# Machine-learning estimates for real and hypothetical materials (not simulated directly)

With ML-DFT (r2SCAN), we obtain for Pd2PtGe in P4/mmm, tetragonal a plasma frequency of 2.23 eV. Calculations on Zr2Ru in P4/mmm, tetragonal with ML-DFT (r2SCAN) yield a plasma frequency of 4.29 eV. With ML-DFT (r2SCAN), we obtain for Ti2AlC in P6_3/mmc, hexagonal a plasma frequency of 3.89 eV. With ML-DFT (r2SCAN), we obtain for Pt3Bi5 in P2/m, monoclinic a plasma frequency of 4.47 eV.